Predictions of a model fitted to DFT for possibly hypothetical materials (not calculations)

| compound | symmetry | method | ρ·λ [×10⁻¹⁶ Ω m²] |
|---|---|---|---|
| SnRh6Cu5 | Immm, orthorhombic | ML-DFT-r2SCAN | 9 |
| Ga5Sr4 | P63/mmc, hexagonal | ML-DFT-r2SCAN | 36 |
| Ga4Sr2GeSi | P-3m1, trigonal | ML-DFT-r2SCAN | 27 |
| Ag21Ni12Co6Ga8Y9 | P4/mbm, tetragonal | ML-DFT-r2SCAN | 23 |
| LiTi2N | P63/mmc | ML-DFT-r2SCAN | 19 |
| LaSnSb3PdPt4 | R-3m, rhombohedral | ML-DFT-r2SCAN | 18 |
| Fe5Ge3 | C2/c | ML-DFT-r2SCAN | 19 |
| Ba3Ca7HfTa4Cu5 | P-3m1 | ML-DFT-r2SCAN | 33 |
| Sr5ZnIn2 | Pbam | ML-DFT-r2SCAN | 52 |
| Rh2As3 | P63/mmc, hexagonal | ML-DFT-r2SCAN | 14 |
| GeZn3 | Pmmn, orthorhombic | ML-DFT-r2SCAN | 15 |
| Ni5In3YLa9 | P63/mmc, hexagonal | ML-DFT-r2SCAN | 30 |